Estimates from a network trained on simulations for materials that may not exist (not simulated directly)

Formula & Symmetry & Method & Formation energy [eV per atom] \\
\hline
Na$_{2}$Sb$_{8}$Te$_{7}$Se$_{7}$ & #164 & ML-r²SCAN+rVV10 & -0.4 \\